MgBe3Se3S (I41/amd) / ML-HSE / predicted band gap 3.66 eV
C16H18Cl2N2Pd (P-1, #2) / ML-HSE / predicted band gap 3.71 eV
ordered KMg0.5Zn0.5P (Ibam, #72) / ML-HSE / predicted band gap 2.18 eV
C18H14O3 (P-1, #2) / ML-HSE / predicted band gap 3.29 eV
Dy9Se8F11 (C2/m) / ML-HSE (remark: 4f levels left out) / predicted band gap 2.29 eV
Cs12(HF)(OH)6(SeH)4Nb (Pm) / ML-HSE / predicted band gap 2.21 eV
Zn2Sn (Cmcm, #63) / ML-HSE / predicted band gap 0.00 eV
InIrCl6 (P-1, #2) / ML-HSE / predicted band gap 3.33 eV
ScSb3BrCl3O4 (I-4, #82) / ML-HSE / predicted band gap 3.84 eV
SrSnSe3 (Pnma, #62) / ML-HSE / predicted band gap 0.72 eV
RbNaCoMnSe3 (P2_1/c, #14) / ML-HSE / predicted band gap 2.27 eV
Cr12Sn3WO24 (Cmc2_1, #36) / ML-HSE / predicted band gap 1.88 eV